Approximate values from a learned model for materials that may not exist (not first-principles results).

Calculations on Sc2Ti4In5Sn4 (Pmn21) with ML-DFT-r2SCAN yield a bulk modulus of 85 GPa.
With ML-DFT-r2SCAN, we obtain for CaHfZn4 (P6/mmm) a bulk modulus of 66 GPa.
Calculations on Ni4PtCu4 (I4/mmm) with ML-DFT-r2SCAN yield a bulk modulus of 194 GPa.
Calculations on Y17Ga3Ag6Au6 (C2/m) with ML-DFT-r2SCAN yield a bulk modulus of 71 GPa.
With ML-DFT-r2SCAN, we obtain for CeBe13 (Fm-3c) a bulk modulus of 108 GPa.
With ML-DFT-r2SCAN, we obtain for YBePS (R-3m) a bulk modulus of 55 GPa.
Calculations on CsAsSe3 (P-1) with ML-r2SCAN+rVV10 yield a bulk modulus of 12 GPa.
With ML-r2SCAN+rVV10, we obtain for Ca3AsI3 (Pm-3m) a bulk modulus of 32 GPa.
Calculations on Ce3Co2RhPt6 (R-3m) with ML-DFT-r2SCAN yield a bulk modulus of 161 GPa.
Calculations on NPd6Cu (P4/mmm) with ML-DFT-r2SCAN yield a bulk modulus of 186 GPa.
With ML-DFT-r2SCAN, we obtain for LaHf6Ge4 (P-6m2) a bulk modulus of 120 GPa.
With ML-DFT-r2SCAN, we obtain for La4BSi3 (Cmmm) a bulk modulus of 64 GPa.
With ML-DFT-r2SCAN, we obtain for Zn8CuNi7Ge8 (P4/nmm) a bulk modulus of 123 GPa.
Calculations on PdPtAuZn (P4mm) with ML-DFT-r2SCAN yield a bulk modulus of 178 GPa.
Calculations on Rh2ZnGa4 (C2/m) with ML-DFT-r2SCAN yield a bulk modulus of 116 GPa.
Calculations on Ca2ZnSbAs (P-1) with ML-r2SCAN+rVV10 yield a bulk modulus of 40 GPa.